Formula & Space group & Theory & Modulus of hydrostatic compression [GPa] \\
\hline
CaPt2GaGe & P4/nmm & ML-r²SCAN & 116 \\
Ba-Ti-Au-Al compound Ba$_{2}$TiAu$_{4}$Al$_{3}$ & P$\bar{4}$m2 & ML-r²SCAN & 70 \\
beryllium germanide (Be$_{2}$Ge) & Pm$\bar{3}$ & ML-r²SCAN & 92 \\
Pu$_{4}$GeH$_{2}$ & Cmcm & ML-r²SCAN+rVV10 & 56 \\
C$_{14}$H$_{32}$Br$_{6}$As$_{2}$Se & P$\bar{1}$ & ML-r²SCAN+rVV10 & 13 \\
CaSnO$_{3}$ (calcium stannate) & F222 & ML-r²SCAN & 124 \\
ordered Al$_{0.5}$In$_{0.5}$F$_{3}$ & R$\bar{3}$ & ML-r²SCAN+U & 26 \\
BaSr$_{7}$Li$_{16}$Te$_{8}$Se$_{32}$ & P2/m & ML-r²SCAN & 34 \\
Zn4Ni2Pd & R-3m & ML-r²SCAN & 137 \\
La6VO8 & I4/mmm & ML-r²SCAN+U & 118 \\
Cs$_{2}$KSi$_{9}$P$_{6}$ & P422 & ML-r²SCAN & 28 \\
Co-Ni-Pt compound Co$_{5}$Ni$_{4}$Pt & P1 & ML-r²SCAN & 219 \\
TaMnAlPd$_{3}$Rh$_{2}$ & P$\bar{4}$m2 & ML-r²SCAN & 198 \\
Hf5Ca9P7 & Amm2 & ML-r²SCAN & 64 \\
vanadium zirconium selenide (VZrSe$_{4}$) & I$\bar{4}$ & ML-r²SCAN+rVV10 & 24 \\
barium silver niobium oxide (Ba$_{2}$AgNbO$_{6}$) & C2/m & ML-r²SCAN & 104 \\
ZrTi$_{2}$Nb$_{3}$Cu$_{3}$Pd$_{3}$ & P$\bar{1}$ & ML-r²SCAN & 167 \\
Sc$_{4}$TiAl$_{2}$NiO$_{12}$ & Cm & ML-r²SCAN & 190 \\
Sr-Ca-Y compound Sr$_{3}$Ca$_{12}$Y & P4/mmm & ML-r²SCAN & 17 \\
La-Mg-Co compound La$_{2}$Mg$_{2}$Co & P4/mmm & ML-r²SCAN & 42 \\
TmPuAl4Si4 & P4/mbm & ML-r²SCAN & 88 \\
copper manganese gallium selenide (Cu$_{2}$MnGaSe$_{4}$) & I$\bar{4}$2m & ML-r²SCAN & 67 \\
Gd-Ta-Ga-Pt compound Gd$_{3}$Ta$_{3}$Ga$_{4}$Pt$_{2}$ & P$\bar{6}$m2 & ML-r²SCAN & 126 \\
Pd5Pt2 & R-3m & ML-r²SCAN & 205 \\